# Surrogate-model predictions

Compound & Symmetry & System & Theory & Remark & Ionization energy [eV] \\
\hline
BaLa₂O₄(311) & Fd3̄m & - & ML-DFT-r2SCAN & - & 3.39 \\
CsSnTe2 & P-1 & (010) surface & ML-r2SCAN+rVV10 & - & 3.95 \\
SrLaMgFeO₆(110) & Cm & - & ML-r2SCAN+rVV10 & - & 4.62 \\
Cs₃Nd(PO₄)₂(001) & P2₁/m & - & ML-DFT-r2SCAN & 4f levels left out & 4.37 \\
C₁₃H₈I₂O(010) & Ccc2 & - & ML-r2SCAN+rVV10 & - & 5.21 \\
IrPSe(100) & P2₁3 & - & ML-DFT-r2SCAN & - & 5.22 \\
YSc₂O₃F₃(001) & P1̄ & - & ML-r2SCAN+rVV10 & - & 7.14 \\
CuAu-ordered CuGaTe₂(112) & - & - & ML-DFT-r2SCAN & - & 4.84 \\
LiNbO₃(111̄) & C2/m & - & ML-r2SCAN+U & - & 7.50 \\
GaGd2N3 & Cmc21 & (100) surface & ML-DFT-r2SCAN & - & 3.28 \\
ScAs₃Se₆(121) & P2₁/m & - & ML-r2SCAN+rVV10 & - & 5.18 \\
LiSON(102) & P1̄ & - & ML-r2SCAN+rVV10 & - & 5.65 \\
RbYCdSe₃(010) & Cmcm & - & ML-r2SCAN+rVV10 & - & 3.43 \\
Sr₂Sc₂O₅(201) & Cmce & - & ML-DFT-r2SCAN & - & 4.69 \\
CaCeGeO₅(111) & C2/c & - & ML-DFT-r2SCAN & - & 6.34 \\
Be₄O₃Se(100) & I4̄2m & - & ML-r2SCAN+rVV10 & - & 6.07 \\
CaIn₂S₄(0001) & P3̄m1 & - & ML-r2SCAN+rVV10 & - & 5.68 \\
K₃MoN₃(100) & Cmc2₁ & - & ML-DFT-r2SCAN & - & 1.72 \\
rhombohedral SmAlO₃(101̄4) & - & - & ML-DFT-r2SCAN & 4f levels left out & 6.76 \\
CaP2H6N2O6 & Cmm2 & (221) surface & ML-DFT-r2SCAN & - & 6.35 \\
LiSiSe(112̄4) & P6₃/mmc & - & ML-r2SCAN+rVV10 & - & 4.65 \\
Al₂RhSnBiO₈(001) & C2 & - & ML-DFT-r2SCAN & - & 4.63 \\
NiHg₃S₄O₁₂(011) & P1̄ & - & ML-DFT-r2SCAN & - & 7.00 \\
TiSnO₄(010) & Pnc2 & - & ML-DFT-r2SCAN & - & 7.84 \\